AgCa2AlO4 [I-42m] | ML-r2SCAN | Δn: 0.039